Estimated by a model fitted to DFT

estimated r2SCAN+rVV10 run on cubic LaPb3(100)/trigonal La2O2S(0001) interface (remark: this method failed a lab check: work of separation) finished: ideal work of separation (W_sep) = 0.9 J m-2
estimated r2SCAN+rVV10 run on CrB-type NiB(111)/cubic Pd3Sn(100) interface finished: ideal work of separation (W_sep) = 3.7 J m-2